Properties predicted by machine learning for materials that may not exist (not simulated directly).

Within ML-r²SCAN+rVV10 with HSE06 band edges, R3m NiS(11-20) on R-3m Sb2Te3(0001) (remark: this method failed a lab check) is found to have an electron barrier of 0.12 eV. Pd5BiS2 (space group I4/mmm) was studied in ML-HSE, where its predicted band gap equals 0.00 eV. amorphous (B2O3)0.605(Na2O)0.149(MgO)0.246 was studied in ML-r²SCAN with HSE06's shift (remark: a learned potential made the glass; this method failed a lab check), where its predicted Tauc gap equals 6.94 eV. single-layer SnSe in contact with ZrSiS was studied in ML-r²SCAN+rVV10, where its unrelaxed work of separation equals 0.39 J/m².